# Neural-network predictions (not calculations)

* monoclinic Pb₂O₃(10-1)/monoclinic AlGa₃N₄(010) [wurtzite (11-20)], coincidence cell 2: ML-r2SCAN+rVV10 (remark: this method failed a lab check) work of separation W_sep 1.63 J m-2
* K2BaAuBO3 (P63/mmc): ML-r2SCAN K0 38.1 GPa